IrV2Si2 (No. 127) by ML-r2SCAN meta-GGA → estimated band gap 0.00 eV
C8H16Se2O4 (No. 14) by ML-r²SCAN+rVV10 → estimated band gap 4.24 eV
LiInSe2O6 (No. 62) by ML-r2SCAN meta-GGA → estimated band gap 4.08 eV
Pa2Sr2O5 (No. 64) by ML-r²SCAN+rVV10 → estimated band gap 0.00 eV
Zn2Rh3Sc2 (No. 12) by ML-r2SCAN meta-GGA → estimated band gap 0.00 eV
Mg2MnAu9 (P4/mmm) by ML-r2SCAN meta-GGA → estimated band gap 0.00 eV
ReBa2NaO6 (No. 15) by ML-r2SCAN meta-GGA → estimated band gap 2.50 eV
RbHP2O6 (No. 15) by ML-r2SCAN meta-GGA → estimated band gap 6.09 eV
Al2BeSb2Te (No. 36) by ML-r²SCAN+rVV10 → estimated band gap 1.58 eV
LaScMgAg (P4mm) by ML-r2SCAN meta-GGA → estimated band gap 0.00 eV
Zr3Li4O8 (No. 213) by ML-r2SCAN meta-GGA → estimated band gap 4.83 eV
C8H5NO (P1) by ML-r²SCAN+rVV10 → estimated band gap 2.56 eV